Approximate values: calculated results with some random noise added.

Result for the Al₀.₁₂₅In₀.₈₇₅As/In₀.₁₈₇₅Al₀.₈₁₂₅As₀.₅Sb₀.₅ heterojunction (substrate: InP(001)), approximate HSE06 + spin-orbit coupling level, hole barrier from the first layer into the second: -0.3 eV.
This section concerns the complex formed by a vacant In site and a Sn atom occupying a Ga lattice site in monoclinic InGaZnO₄ (P2/m, #10, an ordered alloy) (remark: Sn_Ga–v_In(0) can rearrange into a lower defect; Sn_Ga–v_In can rearrange into a lower defect; the host may rearrange around v_In(0)), whose binding energy (positive if they attract) (between neutral defects) in approximate HSE06 hybrid DFT is about 2.41 eV.
What does approximate r2SCAN meta-GGA give for the migration barrier (in all three dimensions) of vacancy-assisted diffusion of substitutional In on Zr sites in rock salt ZrN? 4.0 eV.
System: SrFI on Mo0.5W0.5S2; functional: approximate r2SCAN+rVV10 with HSE06 band edges; electron barrier from the lower sheet into the upper: 2.5 eV.
Result for S on C's site next to Si on C's site in 4H-SiC (P63mc), approximate HSE06 hybrid DFT level, binding energy (positive if they attract) (S_C(+2) + Si_C(0) → S_C–Si_C(+2)): about -0.08 eV.
